Q: What does ML-r2SCAN give for Sc4Si3O12 (P-1)?
A: The mean lattice thermal conductivity with one isotope of each element at 300 K by the Boltzmann equation in r2SCAN is 4.1 W/(m K).

Q: What does ML-r2SCAN give for KC3ON4H (C2/c) (temperature: 300)?
A: The mean lattice thermal conductivity with one isotope of each element at 300 K by the Boltzmann equation in r2SCAN is 1.31 W/(m K).

Task: estimate the ML-r2SCAN result for Y₆Ge₃Te₈S₄ (#227) (absolute temperature 300 K).
Answer: isotopically pure lattice thermal conductivity 0.86 W/(m K)

Q: What does ML-r2SCAN give for Cs₄NiPdSnP₃ (#11)?
A: The mean lattice thermal conductivity with one isotope of each element at 300 K by the Boltzmann equation in r2SCAN is 0.43 W/(m K).

Task: estimate the ML-r2SCAN result for InGa₄N₅ (#156) (absolute temperature 300 K).
Answer: isotopically pure lattice thermal conductivity 85 W/(m K)

Q: What does ML-r2SCAN give for LiYMg₆S₈ (#71)?
A: The mean lattice thermal conductivity with one isotope of each element at 300 K by the Boltzmann equation in r2SCAN is 4.2 W/(m K).

Task: estimate the ML-r2SCAN result for Na₁₂Cd₃TeMo₂O₁₈ (#15).
Answer: mean lattice thermal conductivity with one isotope of each element at 300 K by the Boltzmann equation in r2SCAN 1.84 W/(m K)

Task: estimate the ML-r2SCAN result for Ho₂Te₄O₁₁ (#15) (absolute temperature 300 K).
Answer: isotopically pure lattice thermal conductivity 2.46 W/(m K)

Q: What does ML-r2SCAN give for MgAl₄SiAs₆ (#113)?
A: The mean lattice thermal conductivity with one isotope of each element at 300 K by the Boltzmann equation in r2SCAN is 41 W/(m K).

Task: estimate the ML-r2SCAN result for LaPaO₄ (#166) (temperature: 300).
Answer: mean lattice thermal conductivity with one isotope of each element at 300 K by the Boltzmann equation in r2SCAN 8.7 W/(m K)

Task: estimate the ML-r2SCAN+rVV10 result for CsLaSnS3 (P-3) (at 300 K).
Answer: isotopically pure lattice thermal conductivity 1.11 W/(m K)

Task: estimate the ML-r2SCAN result for barium thiocyanate (#15) (absolute temperature 300 K).
Answer: isotopically pure lattice thermal conductivity 0.94 W/(m K)

Q: What does ML-r2SCAN give for HgBe₇Te₈ (#1)?
A: The mean lattice thermal conductivity with one isotope of each element at 300 K by the Boltzmann equation in r2SCAN is 7.8 W/(m K).

Task: estimate the ML-r2SCAN+rVV10 result for MgGeS₃ (#12) (absolute temperature 300 K).
Answer: isotopically pure lattice thermal conductivity 6.8 W/(m K)

Q: What does ML-r2SCAN give for Sc2SiO5 (C2/c) (temperature: 300)?
A: The mean lattice thermal conductivity with one isotope of each element at 300 K by the Boltzmann equation in r2SCAN is 3.9 W/(m K).

Task: estimate the ML-r2SCAN+rVV10 result for ZnAlAsSe (#91).
Answer: mean lattice thermal conductivity with one isotope of each element at 300 K by the Boltzmann equation in r2SCAN 11.5 W/(m K)